{"formula": "orthorhombic Mg₃In₂O₆ (magnesium indium oxide)", "sg": "Pmc2₁, orthorhombic", "xc": "ML-r²SCAN, quasi-harmonic to first order", "mean linear thermal expansion at 300 K by r2SCAN [10⁻⁶/K]": 10}
{"formula": "(010) monoclinic Ag₂CdSSnTe₃ surface", "sg": "Cm, monoclinic", "xc": "ML-RPBE", "adsorption energy of CO by RPBE [eV]": -0.2}
{"formula": "SrSnO3/AgTa0.25Sb0.75O3 on KNbO3(001)", "xc": "an ML model of a dielectric-dependent hybrid + SOC", "remark": "this method failed a lab check", "hole barrier from the first layer into the second [eV]": -1.1}
{"formula": "crystalline HfAlN2 on amorphous HfO2 with 7 O/nm² between them", "xc": "ML-r2SCAN", "remark": "a learned potential made the glass", "unrelaxed work of separation [J/m²]": 5.4}
{"formula": "orthorhombic GeHfO₄", "sg": "Cmmm, orthorhombic", "xc": "ML-r²SCANh", "electronic permittivity": 4.1}
{"formula": "orthorhombic Zr₃B₄ (zirconium boride)", "sg": "Immm, orthorhombic", "case": "point defect V_Zr⁰, in the zirconium-rich limit", "xc": "ML-r2SCAN", "defect formation energy [eV]": 4.9}
{"formula": "cubic BaMn₃S₄ (barium manganese sulfide)", "sg": "Pa-3, cubic", "xc": "ML-HSE06", "predicted band gap [eV]": 3.0}
{"formula": "SrTiO₃(100)/KMnF₃(100) heterostructure", "xc": "ML-r²SCAN+rVV10 with HSE06 band edges", "valence offset (film less substrate) [eV]": -0.3}
{"formula": "VPdCuP2", "sg": "P21/c", "xc": "ML-HSE06", "predicted band gap [eV]": 0.0}
{"formula": "Al2S2Se", "sg": "Cc", "case": "temperature: 300", "xc": "ML-r²SCAN+rVV10", "mean lattice thermal conductivity with one isotope of each element at 300 K by the Boltzmann equation in r2SCAN [W/(m K)]": 7}
{"formula": "monoclinic O₆Te₃V₂Zn₄", "sg": "P2₁, monoclinic", "xc": "ML-r2SCAN", "static permittivity": 11}
{"formula": "rhombohedral Sr₃Sc₄O₉ (strontium scandium oxide)", "sg": "R-3, rhombohedral", "xc": "ML-DD-RSH-CAM with spin-orbit coupling", "predicted band gap [eV]": 6.8}
{"formula": "orthorhombic NiPdTe (nickel palladium telluride)", "sg": "Pnma, orthorhombic", "case": "(100)-oriented surface", "xc": "ML-r2SCAN", "surface energy [J/m²]": 0.7}
{"formula": "Sc7GaSiGe7O28", "sg": "P321", "xc": "ML-TASK", "predicted band gap [eV]": 5.5}
{"formula": "orthorhombic Hf₂N (hafnium nitride)", "sg": "Pnnm, orthorhombic", "xc": "ML-r2SCAN", "plasma frequency [eV]": 4.1}
{"formula": "Pt2Al3", "sg": "P-3m1", "case": "Al migration by the interstitial mechanism, path: the easiest", "xc": "ML-r²SCAN on a learned potential's paths", "migration barrier [eV]": 0.7}
{"formula": "triclinic B₄La₂O₂₃Si₄Sn₄", "sg": "P-1, triclinic", "xc": "ML-r2SCAN", "mean electron mass [electron masses]": 3}
{"formula": "BiOBr(001)/Rb₂PbCl₆(111) heterostructure", "xc": "ML-r²SCAN+rVV10 with HSE06 band edges", "valence offset (film less substrate) [eV]": 0.0}
{"formula": "hexagonal Ru", "sg": "P6₃/mmc, hexagonal", "case": "dilute solid solution of manganese", "xc": "ML-r2SCAN", "heat of solution from its element [eV]": 0.1}
{"formula": "ScRh in contact with BeTe(110)", "xc": "ML-r2SCAN", "interface energy [J/m²]": 0.4}
{"formula": "amorphous Ge31As41S28", "xc": "ML-r²SCAN with HSE06's shift", "remark": "a learned potential made the glass; this method failed a lab check", "predicted Tauc gap [eV]": 0.9}
{"formula": "monoclinic Ni₂Ta₃Te", "sg": "C2/m, monoclinic", "xc": "ML-r2SCAN", "bulk modulus [GPa]": 102}
{"formula": "rhombohedral perovskite-structured LaAlO₃(10−14)/V(110) interface", "xc": "ML-r²SCAN+rVV10", "remark": "this method failed a lab check", "work of separation [J/m²]": 2.4}
{"formula": "(141) triclinic F₈OS surface", "sg": "P1, triclinic", "case": "from the bulk band edges", "xc": "ML-HSE06", "ionization potential [eV]": 10.8}
{"formula": "monoclinic B₃CoFe₃Sb", "sg": "Pm, monoclinic", "xc": "ML-r2SCAN", "bulk modulus [GPa]": 138}
{"formula": "monoclinic intermetallic Mg₃Ta₃Co₁₃Pd₈", "sg": "C2/m, monoclinic", "xc": "ML-r2SCAN", "predicted band gap [eV]": 0.0}
{"formula": "(110) cubic intermetallic Cr₂IrBe surface", "sg": "Fm-3m, cubic", "xc": "ML-r2SCAN", "surface energy [J/m²]": 2.4}
{"formula": "tetragonal ordered Y₂Bi₃I₂.₅BrCl₁.₅O₅", "sg": "P4mm, tetragonal", "xc": "ML-r2SCAN", "electronic permittivity by r2SCAN": 5.5}
{"formula": "Pnma MoO3(100) on R-3m RbNdS2(0001)", "xc": "ML-r²SCAN+rVV10", "remark": "this method failed a lab check", "work of separation [J/m²]": 0.5}
{"formula": "rhombohedral As₂O₆SnTl₂", "sg": "R-3m, rhombohedral", "xc": "ML-HSE06", "electronic permittivity": 4.3}
{"formula": "ZnO(11-20)/Te(10-10) heterostructure", "xc": "ML-r²SCAN+rVV10 with HSE06 band edges", "valence offset (film less substrate) [eV]": -1.8}
{"formula": "a-SiAlOxNy (Si:Al = 69:31, O:N = 79:21)", "xc": "ML-r2SCAN", "remark": "a learned potential made the glass", "formation energy [eV/atom]": -2.5}